La2CuS4 (No. 14) was studied in ML-r2SCAN, where its vibrational free energy F_vib at T = 100 K equals 27.6 meV per atom.

NiGa2Cl8 (No. 12) was studied in ML-r2SCAN+U+rVV10, where its spacing of the two lowest conduction bands in the spin channel of the CBM equals 0.04 eV.

Sr2GaS4 (P-1) was studied in ML-r2SCAN+rVV10, where its rate of change of the band gap with pressure equals -34 meV/GPa.

MgWB3 (Cmcm) was studied in ML-r2SCAN, where its smallest principal plasma frequency equals 2.85 eV.